All results below come from a machine-learned surrogate that estimates what the named method would give; none is a calculation or measurement. Some random noise has been added.

We report the estimated HSE06 complex binding energy for neutral pair from neutral constituents (isolated defects minus complex) for the Bi–Cl complex (Bi_Ge–Cl_i) in diamond-cubic germanium as 0.5 eV.
Note on the Sb-Na pair (Sb_Si–Na_i) in diamond cubic Si: binding energy of the complex (positive if bound) for neutral defects with estimated HSE06 is 0.2 eV.
Turning to Al substituting for Ge next to Ta substituting for Ge in zinc-blende Si<sub>0.5</sub>Ge<sub>0.5</sub> (F-43m, ordered alloy structure), the estimated HSE06 pair binding energy (> 0 is attractive) for neutral pair from neutral constituents amounts to 1.1 eV.
Estimated HSE06 trap binding energy (last interstitial only, all species neutral, positive if trapped) for the defect in diamond-cubic Ge made by adding one Cl atom in an interstitial position to the dopant-decorated vacancy N2V: about 3.9 eV.
[estimated HSE06] The binding energy Eb (neutral defects, energy cost of separating the pair) for the Cr-Re pair (Cr_Ge–Re_Si) in zinc-blende Si0.5Ge0.5 (an ordered alloy) is 1.57 eV.
Entry for the vacancy-dopant cluster BiV in Si with interstitial W attached: estimated HSE06 attachment energy (one extra neutral interstitial joining a neutral cluster, positive if bound) = 2.7 eV.
Estimated HSE06 puts the binding energy (positive if they attract) (between neutral defects) for Ni on Ge's site next to interstitial Nb in zinc-blende SiGe (F-43m, an ordered alloy) at 2.1 eV.
According to estimated HSE06, the interstitial trapping energy (energy before capture minus energy after, neutral charge states throughout) for one Co atom in an interstitial position attached to a cluster of two N substituted next to a vacancy in Ge equals 2.3 eV.
With the estimated HSE06 functional, the binding energy Eb (positive means attraction) for neutral defects for the S_{Si}–Co_{Si} pair in diamond cubic Si (Fd3̄m) works out to 2.5 eV.
The value we adopt for the estimated HSE06 binding energy (positive if they attract) (between neutral defects) of a Mn substitutional neighboring a vanadium substitutional in Si is 3.17 eV.
The estimated HSE06 number for the Eb for neutral defects (positive if bound) of Ca on Ge's site next to Zn on Ge's site in zinc-blende SiGe (F-43m, an ordered alloy) is 1.22 eV.
